Machine-learning estimates, not calculations

formula & symmetry & system & theory & result \\
\hline
bixbyite In2O3 & - & nearest-neighbor pair of substitutional W on the In sublattice and an Ag_In substitution & ML-HSE06 & binding energy with pair and constituents neutral 5.05 eV \\
monoclinic HfO2 & - & first-neighbour pair formed by the K interstitial and substitutional Nb on the Hf site & ML-HSE06 & reaction energy gain for Nb_Hf(-1) + K_i(+1) → Nb_Hf–K_i(0) 0.53 eV \\
wurtzite GaN & - & vacancy of N next to interstitial Cr & ML-predicted HSE06 & pair binding energy at total charge +2 0.77 eV \\
h-boron nitride & No. 194 & complex formed by Ba substituting for B and vanadium in an interstitial position & surrogate HSE06 & binding energy E$_{b}$ (energy cost of separating the pair) for Fermi level in the middle of the gap 3.29 eV \\
diamond cubic Si & Fd-3m & interstitial Co next to interstitial O & ML-estimated HSE06 & fixed-charge binding energy (q = +1) 0.41 eV \\
corundum (Al2O3) & - & Ge on Al's site next to interstitial Cu & estimated HSE06 & reaction energy gain for Ge_Al(+1) + Cu_i(+2) → Ge_Al–Cu_i(+3) -0.88 eV \\
InGaZnO4 & P2/m & Nb on the Ga site beside La on the Ga site, an ordered alloy & ML-predicted HSE06 & binding energy (positive if they attract) (Fermi level at the conduction band's bottom) 0.23 eV \\
4H-SiC & - & Al_Si-N_C complex & ML-HSE06 & binding energy (positive if they attract) (between neutral defects) 3.94 eV \\
cuprite (Cu2O) & - & nearest-neighbor pair of a Ga_Cu substitution and a fluorine atom occupying an oxygen site & estimated HSE06 & binding energy (positive if they attract) (Fermi level at mid-gap) 1.49 eV \\
HfZrO4 & Pc & Li replacing a Hf atom beside Ge substituting for Hf, an ordered alloy & surrogate HSE06 & energy released by the reaction Ge_Hf(0) + Li_Hf(0) → Ge_Hf–Li_Hf(0) 0.77 eV \\
wurtzite AlN & - & W atom occupying an Al site beside In substituting for Al & estimated HSE06 & complex binding energy for total charge -2 0.19 eV \\
α-quartz SiO2 & - & nearest-neighbour pair of C occupying one Si site and one Fe atom in an interstitial position & ML-HSE06 & energy released by the reaction C_Si(0) + Fe_i(+1) → C_Si–Fe_i(+1) 0.81 eV \\
β-Si3N4 & - & complex of the Si_N substitutional defect and Ag at a site normally held by Si at nearest-neighbour separation & surrogate HSE06 & pair binding energy for a Fermi level at the valence band's top 6.79 eV \\
wurtzite BeO & No. 186 & vanadium interstitial complexed with interstitial Be & ML-estimated HSE & pair binding energy for neutral pair from neutral constituents (isolated defects minus complex) 2.35 eV \\